Estimated by a model fitted to DFT

Al3Sc(111)/Si-terminated La2SiO5(010) (X1 oxyorthosilicate type) stack by ML-estimated r2SCAN+rVV10 (remark: this method failed a lab check: a work of adhesion's change between two substrates) => interface separation energy 0.97 J m⁻²
IrGe4(0001) on a ScS(100) substrate by ML-estimated r2SCAN+rVV10 => work of separation per unit area 1.52 J m⁻²
SrMg2As2(0001) on a Ge2Sb2Te5(0001) substrate by ML-estimated r2SCAN+rVV10 => work of separation per unit area 0.55 J m⁻²
Ti3InN(100) on a Cu2ZnSiTe4(001) substrate by ML-estimated r2SCAN+rVV10 (remark: this method failed a lab check: work of separation) => work of separation per unit area 2.47 J m⁻²
CrO2(110) on a SmSF(001) substrate by ML-estimated r2SCAN+rVV10 (remark: this method failed a lab check: work of separation) => work of separation per unit area 0.89 J m⁻²
Pd3Sn(111) on a Ge(100) substrate by ML-estimated r2SCAN+rVV10 (remark: this method failed a lab check: work of separation) => work of separation per unit area 2.15 J m⁻²
Mo(110) on a K2SO4(001) substrate by ML-estimated r2SCAN+rVV10 (remark: this method failed a lab check: work of separation) => work of separation per unit area 0.49 J m⁻²
ZrRh3(100) on a Mo3Ge(100) substrate by ML-estimated r2SCAN+rVV10 => work of separation per unit area 5.13 J m⁻²
Pm-3m LaSn3(110) on Fm-3m Rh(100) by ML-estimated r2SCAN+rVV10 => work of separation per unit area 3.54 J m⁻²
NbB2(10-11) on a Ni(100) substrate by ML-estimated r2SCAN+rVV10 => work of separation per unit area 4.01 J m⁻²
Pm-3m ZrRh3(110) on Cmcm TiSi2(021) by ML-estimated r2SCAN+rVV10 => work of separation per unit area 5.19 J m⁻²
P63/mmc Ru(0001) on P63/mmc Cd(0001) by ML-estimated r2SCAN+rVV10 => work of separation per unit area 2.56 J m⁻²
LaRu2(110) on a Sr3V2O8(01-12) substrate by ML-estimated r2SCAN+rVV10 (remark: this method failed a lab check: work of separation) => work of separation per unit area 1.54 J m⁻²
GaSb(111)A on an Ag2BaS2(0001) substrate by ML-estimated r2SCAN+rVV10 => work of separation per unit area 0.74 J m⁻²
I4/mmm TiGa3(112) on Fd-3m LaNi2(110) by ML-estimated r2SCAN+rVV10 => work of separation per unit area 2.76 J m⁻²
α-W(100) on an Ac(110) substrate by ML-estimated r2SCAN+rVV10 => work of separation per unit area 2.81 J m⁻²
TiTc(100) on a Si3Ge(112) [diamond structure (110)] substrate by ML-estimated r2SCAN+rVV10 (remark: this method failed a lab check: work of separation) => work of separation per unit area 5.17 J m⁻²
Ca3SnO(110) on a CsICl2(01-12) substrate by ML-estimated r2SCAN+rVV10 => work of separation per unit area 1.92 J m⁻²
MoB2(10-11) on a CsF(100) substrate by ML-estimated r2SCAN+rVV10 (remark: this method failed a lab check: work of separation) => work of separation per unit area 0.39 J m⁻²
MnPt(110) on a Ta3AlC2(0001) substrate by ML-estimated r2SCAN+rVV10 => work of separation per unit area 4.58 J m⁻²
TaIr3(111) on an InSb(111)A substrate by ML-estimated r2SCAN+rVV10 (remark: this method failed a lab check: work of separation) => work of separation per unit area 2.5 J m⁻²
I4/mmm In(001) on P21/m TiS3(10-1) by ML-estimated r2SCAN+rVV10 (remark: this method failed a lab check: work of separation) => work of separation per unit area 0.54 J m⁻²
HoRh(110) on a Sb(0001) substrate by ML-estimated r2SCAN+rVV10 => work of separation per unit area 1.71 J m⁻²
I4/mcm Hf2Si(101) on Pmn21 Cu2CdSiSe4(010) by ML-estimated r2SCAN+rVV10 (remark: this method failed a lab check: work of separation) => work of separation per unit area 1.83 J m⁻²
LaCd(111) on a hexagonal C(0001) substrate by ML-estimated r2SCAN+rVV10 => work of separation per unit area 0.84 J m⁻²
RuAl(110)/Sr-terminated SrZrO3(010) (orthorhombic perovskite type) stack by ML-estimated r2SCAN+rVV10 (remark: this method failed a lab check: a work of adhesion's change between two substrates) => interface separation energy 0.99 J m⁻²
R-3 ZnGeO3(0001) on R-3 MgPdF6(0001) by ML-estimated r2SCAN+rVV10 => work of separation per unit area 1.24 J m⁻²
RbO(011) on a BaCu2Se2(001) substrate by ML-estimated r2SCAN+rVV10 => work of separation per unit area 0.82 J m⁻²
Sb2Se3(100) on a Bi2In4S9(001) substrate by ML-estimated r2SCAN+rVV10 => work of separation per unit area 0.45 J m⁻²
SrNbO3(100) on an AlInP2(112) [zincblende (110)] substrate by ML-estimated r2SCAN+rVV10 (remark: this method failed a lab check: work of separation) => work of separation per unit area 1.73 J m⁻²
LaCu2(10-10) on an AlInP2(100) [zincblende (110)] substrate by ML-estimated r2SCAN+rVV10 (remark: this method failed a lab check: work of separation) => work of separation per unit area 1.99 J m⁻²
RuAl(110) on a cubic CdS(100) substrate by ML-estimated r2SCAN+rVV10 (remark: this method failed a lab check: work of separation) => work of separation per unit area 2.17 J m⁻²